# Properties predicted by machine learning for known or invented materials (not calculations)

Compound & Space group & Case & Theory & Result \\
\hline
CuIn2AlS4 & Pmn21, No. 31 & - & ML-HSE & estimated least direct gap 1.85 eV \\
Sm3YRh4O12 & P1 & - & ML-r²SCAN & birefringence 0.099 \\
NaLiGa2Se2O2 & Pmc21, No. 26 & - & ML-r²SCAN & volume 18.2 Å³ per atom \\
BaBiInO(VO4)2 & Pnma & - & ML-r2SCAN+U & density 5.64 g/cm³ \\
CaMnSn3 & I4mm, No. 107 & - & ML-r²SCAN & absorption of a small sphere in water (400 to 700 nm) 13.6 μm²/μm³ \\
Ta4CuFe3 & P63, No. 173 & - & ML-r²SCAN & log moment slope with log volume 2.84 \\
C9H5ClN2OS & P-1, No. 2 & - & ML-r²SCAN & elastic constant (C11) 22 GPa \\
Ba5AlSn6Bi15Rh2 & P21, No. 4 & - & ML-r²SCAN & net moment 0.000 μB per atom \\
AgPbAlF6 & Imma, No. 74 & - & ML-r2SCAN+SOC & conduction spin splitting 0.0 meV \\
Sc6As2TeSe3(010) surface & C2/m, No. 12 & - & ML-r2SCAN+rVV10 & tensile surface stress averaged over directions 1.51 N/m \\
GaAu5Zn6 & Immm, No. 71 & - & ML-r²SCAN & plasmonic quality −ε1/ε2 at 633 nm 1.18 \\
Hf2MnCuGa4 & P-1, No. 2 & - & ML-r²SCAN & states at Fermi level 0.386 per eV per atom \\
Cs2Se3 (010)/rhombohedral Al2O3 (0001) heterojunction & - & - & ML-r2SCAN+rVV10 with HSE06 band edges & conduction offset (film less substrate) -4.24 eV \\
Ho3Cu2Si4 & P-62m, No. 189 & - & ML-r²SCAN & resistivity times mean free path along best axis 17.7 ×10⁻¹⁶ Ω m² \\
Y3Mg2InAu3 & Pmc21, No. 26 & - & ML-r²SCAN & least unscreened plasma energy over polarisations 2.33 eV \\
MgZn6Ga & Pmm2 & neutral Mg vacancy, Mg-rich & ML-r²SCAN & unrelaxed formation energy 0.74 eV \\
Ta(110) on SnO2-ended BaSnO3(001) (cubic perovskite structure) & - & - & ML-r2SCAN+rVV10 & spacing 1.56 Å \\
SrMg3SiN4 & P42/m & - & ML-r²SCAN & volume 12.5 Å³ per atom \\
YGa3Rh4O12 & P63/mmc, No. 194 & - & ML-r²SCAN & strongest infrared line 527 cm-1 \\
Zr3Pd2Zn & P4/mmm, No. 123 & - & ML-r²SCAN & mean interband ε2 from 800 to 2500 nm 43.6 \\
MnCuNi2Ge2 & P-62m, No. 189 & - & ML-r²SCAN & interband ε2 (3 eV) 13.1 \\
TlGeF7 & P21, No. 4 & calculated at 300 K & ML-r²SCAN & frequency below which heat is carried (50%) 49.1 cm-1 \\
TaRuPt2 & P4/mmm & - & ML-r²SCAN & resistivity times mean free path along worst axis 13.1 ×10⁻¹⁶ Ω m² \\
Pt3Ag4 & R-3m & - & ML-r²SCAN & Debye temperature 251 K \\
SrPd2Pt & P4mm, No. 99 & - & ML-r2SCAN+rVV10 & reflectance (633 nm) 56.0 % \\
C12H10Br2CdN4S2 & C2/c, No. 15 & - & ML-r2SCAN+SOC & valence spin splitting 0.00 meV \\
LaGaCu2GeRh & C2/m, No. 12 & - & ML-r²SCAN & interband ε2 (3 eV) 11.1 \\
Bi2Mo2O9(100) surface & Pbcn, No. 60 & from the bulk band edges & ML-r²SCAN & electron affinity 5.41 eV \\
Cr8C3S4N3 & P-3m1, No. 164 & - & ML-r²SCAN & net moment 0.001 μB per atom \\
Rb12Ca3Si3O14 & P63mc, No. 186 & - & ML-r²SCAN & zero point energy 50.0 meV/atom \\
TlZn14Ag3S17 & P1, No. 1 & - & ML-r2SCAN+rVV10 & vibrational free energy (600 K) -145 meV/atom \\
Ba4Ag2Te2Se2OF14 & C2/m, No. 12 & - & ML-r²SCAN & elastic constant (C33) 62 GPa \\